Machine-learning estimates, not calculations

With ML-estimated r2SCAN+rVV10, we obtain for Cmc2₁ Ge₂ON₂(110)/I4̄ ZnGa₂S₄(100) a work of separation (WoS) of 0.6 J m-2. Calculations on Pm3̄m NbIr₃(110)/I4̄ Zr₃Te(100) with ML-estimated r2SCAN+rVV10 yield a work of separation (WoS) of 4.8 J m-2. With ML-estimated r2SCAN+rVV10, we obtain for I4/mmm KrF₂(112)/P2₁/c As₂S₃(010) a work of separation (WoS) of 0.2 J m-2. Calculations on P6₃mc Ru₇B₃(0001)/Fm3̄m Cs₂TeCl₆(111) with ML-estimated r2SCAN+rVV10 (remark: this method failed a lab check: work of separation) yield a work of separation (WoS) of 1.2 J m-2. With ML-estimated r2SCAN+rVV10, we obtain for Pd(001) on NbC(001) (rock salt structure) (remark: this method has passed no lab check, and failed one on pairs that react) an interfacial cleavage energy of 3.1 J m-2. With ML-estimated r2SCAN+rVV10, we obtain for Tl(0001) on Ti-ended Ti3SiC2(0001) (312 MAX structure) (remark: this method has passed no lab check, and failed one on pairs that react) an interfacial cleavage energy of 2.4 J m-2. Calculations on Pnma TiB(001)/Pa3̄ ZnSe₂(110) with ML-estimated r2SCAN+rVV10 (remark: this method failed a lab check: work of separation) yield a work of separation (WoS) of 3.3 J m-2. With ML-estimated r2SCAN+rVV10, we obtain for Pm-3m TbHg(110) on Fd-3m C(110) (remark: this method failed a lab check: work of separation) a work of separation (WoS) of 3.6 J m-2. With ML-estimated r2SCAN+rVV10, we obtain for Pnma Pt2Ge3(100) on P42/mnm MgF2(100) (remark: this method failed a lab check: work of separation) a work of separation (WoS) of 0.4 J m-2. With ML-estimated r2SCAN+rVV10, we obtain for Cmcm CaAg(001)/C2/m Pt₃Si(101̄) a work of separation (WoS) of 2.7 J m-2. Calculations on Pm3̄m TiRu(100)/R32 Ni₃S₂(101̄1) with ML-estimated r2SCAN+rVV10 yield a work of separation (WoS) of 3.5 J m-2. Calculations on Pnma PtSi(100)/Cmcm ScSi(010) with ML-estimated r2SCAN+rVV10 yield a work of separation (WoS) of 2.9 J m-2. Calculations on P4/mmm CoPt(001)/P4₂/mnm MnF₂(101) with ML-estimated r2SCAN+rVV10 (remark: this method failed a lab check: work of separation) yield a work of separation (WoS) of 1.1 J m-2. With ML-estimated r2SCAN+rVV10, we obtain for P3̄m1 PdTe₂(0001)/P6₄22 TaSi₂(101̄1) a work of separation (WoS) of 1.6 J m-2. With ML-estimated r2SCAN+rVV10, we obtain for F-43m CdS(110) on P-3m1 BaMg2Sb2(0001) a work of separation (WoS) of 0.8 J m-2. With ML-estimated r2SCAN+rVV10, we obtain for Ibam Ti₆Ge₅(011)/P3̄m1 MgCl₂(0001) (remark: this method failed a lab check: work of separation) a work of separation (WoS) of 0.2 J m-2. Calculations on P4/mmm CoPt(001)/Fm3̄m InTe(111) with ML-estimated r2SCAN+rVV10 yield a work of separation (WoS) of 2.5 J m-2. Calculations on P4/mmm CuAu(110)/Fm3̄m Cu(110) with ML-estimated r2SCAN+rVV10 yield a work of separation (WoS) of 2.9 J m-2. Calculations on Os(0001) on a N-terminated ε-Fe2N-type Ta₂N(1̄21̄1) substrate with ML-estimated r2SCAN+rVV10 (remark: this method has passed no lab check, and failed one on pairs that react) yield an interfacial cleavage energy of 4.4 J m-2. With ML-estimated r2SCAN+rVV10, we obtain for Fm3̄m HoTe(100)/P4/mmm MnAl(001) a work of separation (WoS) of 1.9 J m-2. With ML-estimated r2SCAN+rVV10, we obtain for P2₁/m V₂O₅(001)/F4̄3m ZnTe(110) a work of separation (WoS) of 0.5 J m-2. Calculations on Pm3̄m ScAl₃(111)/Fd3̄m SrPd₂(111) with ML-estimated r2SCAN+rVV10 yield a work of separation (WoS) of 2.4 J m-2. Calculations on P6₃/mmc MnBi(101̄0)/P3₁21 B₂O₃(011̄1) with ML-estimated r2SCAN+rVV10 (remark: this method failed a lab check: work of separation) yield a work of separation (WoS) of 0.2 J m-2. With ML-estimated r2SCAN+rVV10, we obtain for Im3̄m Cs(111)/Cmcm SrSn(010) a work of separation (WoS) of 0.2 J m-2.